Estimates, from a fitted model

# ML-estimated Debye θ [K]; ML-estimated formation enthalpy [eV/atom]; ML-estimated modulus of compression [GPa]
Cr₂LaO₂ = 391 -2.15 120
ZrCuSn (F-43m) = 335 -0.47 100
Ge8.4Rh3Sn5.6 = 290 -0.25 100
AlPd₅Sn = 309 -0.66 160
B₂GeMo₅ = 484 -0.36 270
In₂S₅Tl₅ = 136 -0.48 22
WB0.84Ge3.36 = 428 -0.05 160
Lu₀.₉₅Tb₀.₀₅MnSi (Pnma) = 335 -0.63 110
Ge₉In₃Pt₄Y = 224 -0.43 120
SrSn2Ir = 218 -0.59 74
Ge₁₂Ir₃La₄Rh = 298 -0.76 110
Bi₀.₆₇Sb₀.₃₃ = 141 -0.02 36
B₃₆CSi₉Zr₂ = 940 -0.17 160
Ni₄Sb₈Si₄ = 288 -0.21 90
GeTa₃ = 257 -0.24 200
CCo₆Ni₆ = 425 0.00 220